Estimated by a model fitted to DFT

a Nb₅Si₃ (100) [I4/mcm]/Mo₃Al₂C (100) [P4₁32] stack was studied in ML-estimated r2SCAN+rVV10, where its W_sep equals 4.29 J m⁻².

Within ML-estimated r2SCAN+rVV10, a Mo₃B₂ (110) [P4/mbm]/TiO₂ (110) [P4₂/mnm] stack (remark: this method failed a lab check: work of separation) is found to have a W_sep of 2.36 J m⁻².

a PbI₂ (0001) [P6₃mc]/CuPN₂ (100) [I4̄2d] stack was studied in ML-estimated r2SCAN+rVV10, where its W_sep equals 0.48 J m⁻².

Fd-3m LuIr2(110) on Pm-3m FeCo(110) was studied in ML-estimated r2SCAN+rVV10, where its W_sep equals 3.96 J m⁻².

P63/mmc Ti2GaC(0001) on Pnma NaMgF3(001) was studied in ML-estimated r2SCAN+rVV10 (remark: this method failed a lab check: work of separation), where its W_sep equals 1.23 J m⁻².

Within ML-estimated r2SCAN+rVV10, an Al (100) [Fm3̄m]/ZrS (001) [P4/nmm] stack is found to have a W_sep of 0.72 J m⁻².

a Ta (100) [Im3̄m]/NiAs (101̄0) [P6₃/mmc] stack was studied in ML-estimated r2SCAN+rVV10, where its W_sep equals 3.85 J m⁻².

a NdSe (100) [Fm3̄m]/NdS₂ (100) [P2₁/c] stack was studied in ML-estimated r2SCAN+rVV10 (remark: this method failed a lab check: work of separation), where its W_sep equals 1.51 J m⁻².